Estimates, from a fitted model

For each compound: ML-estimated energy gap [eV]; ML-estimated volume per atom [Å³ per atom]
TlCeBaS3: 2.1 29.3
Ga4CdP4S (R3m, No. 160): 2.2 21.1
SmBTa2O8: 4.4 11.88
GaN0.92P0.08: 2.9 12.02
PrRbSeS: 3.2 30.9
Ga3Mg2Lu4Na3S14: 3.2 21.3
Ru2Au6C6S: 1.3 15.67
Sm2Ge2O7: 5.0 13.20